Machine-learning estimates for real and hypothetical materials:

ML-r2SCAN+rVV10 shifted to the HSE06 gap predicts that K2AgLaCl6 (space group Fm-3m) has a refractive index at a wavelength of 589 nm of 1.7. ML-r2SCAN+rVV10 shifted to the HSE06 gap gives KTcBrF6 (space group #5) a refractive index at a wavelength of 589 nm of 1.6. ML-r2SCAN shifted to the HSE06 gap predicts that FeTeCl (space group R-3c) has a refractive index at a wavelength of 589 nm of 3.6. ML-r2SCAN+U shifted to the HSE06 gap gives FrMgFeF6 (space group Imma) a refractive index at a wavelength of 589 nm of 1.5. ML-r2SCAN+rVV10 shifted to the HSE06 gap predicts that K2Y2SeS3 (space group #3) has a refractive index at a wavelength of 589 nm of 2.3. ML-r2SCAN shifted to the HSE06 gap predicts that MgCd2(AsO4)2 (space group #2) has a refractive index at a wavelength of 589 nm of 1.8. ML-r2SCAN+rVV10 shifted to the HSE06 gap gives CsAg2VS4 (space group #40) a refractive index at a wavelength of 589 nm of 2.9. ML-r2SCAN shifted to the HSE06 gap predicts that Na3LiBr2O7 (space group #20) has a refractive index at a wavelength of 589 nm of 1.7. ML-r2SCAN+U shifted to the HSE06 gap gives MnGaNdO4 (space group #63) a refractive index at a wavelength of 589 nm of 2.0. ML-r2SCAN shifted to the HSE06 gap gives Tl3Sc(AsO4)2 (space group #164) a refractive index at a wavelength of 589 nm of 2.1. ML-r2SCAN shifted to the HSE06 gap gives K2Nb3VO11 (space group P1) a refractive index at a wavelength of 589 nm of 2.2. ML-r2SCAN shifted to the HSE06 gap predicts that KLi5Nb6O12 (space group #166) has a refractive index at a wavelength of 589 nm of 3.2. ML-r2SCAN+rVV10 shifted to the HSE06 gap gives KVS3 (space group #65) a refractive index at a wavelength of 589 nm of 3.0. ML-r2SCAN shifted to the HSE06 gap gives CsK(BH4)2 (space group R-3m) a refractive index at a wavelength of 589 nm of 1.6. ML-r2SCAN+rVV10 shifted to the HSE06 gap predicts that Bi2ZnTe4 (space group R-3m) has a refractive index at a wavelength of 589 nm of 6.2. ML-r2SCAN+rVV10 shifted to the HSE06 gap gives Fr2Y2NpPBr12 (space group #4) a refractive index at a wavelength of 589 nm of 1.9.